Task: estimate the ML-r²SCAN result for PrOs2Ga2 [Fddd] (remark: without LO-TO splitting).
Answer: highest optical phonon frequency at Γ 300 cm-1

Task: estimate the ML-r2SCAN+rVV10 result for AlAsSSi [P3m1] (remark: without LO-TO splitting).
Answer: highest optical phonon frequency at Γ 510 cm-1